Estimates, from a fitted model

Columns: ML-estimated thermal expansion coefficient [10⁻⁶ K⁻¹]; ML-estimated average volume per atom [Å³]; ML-estimated θ_D [K]
Al3Sc0.76Zr0.24 = 15.2 17.52 554
SrY4V2Mo4O20 = 8.8 12.70 467
InVO3 = 9.8 11.02 467
YZr2S = 9.7 21.8 299
YMn2N = 12.6 14.19 438
KLu(WS4)2 = 16.8 25.1 175
Nd0.98Eu0.02BO3 = 11.5 11.95 465
SrMgC2O6 (No. 148) = 15.2 11.32 496
Sr4ErCo3O10 = 11.1 13.44 378
RhNi4Pb = 12.5 13.06 293
Mo0.9V0.1 = 5.9 15.30 446
Y2Si2Se7 (C2/m) = 9.7 26.6 218
ZrCr0.6Ag1.4 (No. 191) = 10.7 18.19 270
Cs6Cd3Sb4 = 29.0 42.4 120
Ir0.6Cr0.4O2 = 5.3 10.19 499
Zr2SbN = 9.8 17.54 316